{"formula": "Ge/Hg0.25Zn0.5Mg0.25S heterostructure, coherently strained to (001)-oriented ZnSe", "xc": "ML-HSE06+SOC", "remark": "this method failed a lab check", "hole barrier from the first layer into the second [eV]": 1.9}
{"formula": "I-42d CuInS2(110) on top of Pnma Li3PO4(101)", "xc": "ML-r²SCAN+rVV10 with HSE06 band edges", "valence offset (film less substrate) [eV]": 3.1}
{"formula": "Si–K–P–O glass (19.2 at.% Si, 8.7 at.% K, 8.3 at.% P and 63.7 at.% O)", "xc": "ML-DFT (r2SCAN)", "remark": "a learned potential made the glass", "static dielectric constant": 5.1}
{"formula": "RbCu3Mg4(P2O6F)(P2O7)3", "sg": "P1, no. 1", "xc": "ML-r²SCAN+U", "bulk modulus [GPa]": 74}